Estimates from a network trained on simulations for materials that may not exist (not first-principles results).

Formula; Method; Remark; Static dielectric constant ε0
amorphous W38Sb14Te39Se9; ML-r2SCAN meta-GGA; a learned potential made the glass; 20.4
amorphous Mg79La14Zr7 oxide; ML-r2SCAN meta-GGA; a learned potential made the glass; 14.3